Estimated by a model fitted to DFT

| formula | method | remark | interfacial work of separation [J m-2] |
|---|---|---|---|
| cubic YZn(100) grown on orthorhombic PtGe2(010) | ML-estimated r²SCAN+rVV10 | - | 2.91 |
| R-3m B13C2(0001) on Fm-3m SrCl2(111) | ML-estimated r²SCAN+rVV10 | this method failed a lab check: work of separation | 0.61 |
| fcc Au(110) grown on orthorhombic ZrPtGe(001) | ML-estimated r²SCAN+rVV10 | - | 2.8 |
| hexagonal Ta2AlC(0001) grown on rhombohedral MoB2(10-14) | ML-estimated r²SCAN+rVV10 | - | 5.11 |
| cubic ScNiSb(100) grown on tetragonal CdSnAs2(100) | ML-estimated r²SCAN+rVV10 | - | 1.26 |
| Sr-ended SrSnO3(010)–Ag(111) interface | ML-estimated r²SCAN+rVV10 | this method failed a lab check: a work of adhesion's change between two substrates | 0.68 |
| cubic AgBr(100) grown on chalcopyrite CuAlTe2(001) | ML-estimated r²SCAN+rVV10 | - | 0.37 |
| CaO(001)–Pt3Sn(111) interface | ML-estimated r²SCAN+rVV10 | this method failed a lab check: a work of adhesion's change between two substrates | 0.96 |
| cubic Fe(100) grown on body-centered tetragonal In(110) | ML-estimated r²SCAN+rVV10 | - | 2.73 |
| perovskite KMgH3(110) grown on rhombohedral RbLaO2(10-14) | ML-estimated r²SCAN+rVV10 | - | 0.4 |
| Pm-3m ScPt3(111) on P63/mmc GaS(0001) | ML-estimated r²SCAN+rVV10 | this method failed a lab check: work of separation | 0.83 |
| I4/mmm In(101) on R-3m BaGeF6(01-12) | ML-estimated r²SCAN+rVV10 | this method failed a lab check: work of separation | 0.36 |
| monoclinic TaSb2(20-1) grown on tetragonal Y2BiO2(101) | ML-estimated r²SCAN+rVV10 | - | 1.05 |
| orthorhombic Cr3C2(101) grown on cubic Ge(110) | ML-estimated r²SCAN+rVV10 | this method failed a lab check: work of separation | 2.91 |
| Immm CsS(101) on F-43m ZnTe(100) | ML-estimated r²SCAN+rVV10 | - | 0.45 |
| C15 HfMo2(100) grown on cementite-type Cr3C(011) | ML-estimated r²SCAN+rVV10 | - | 5.13 |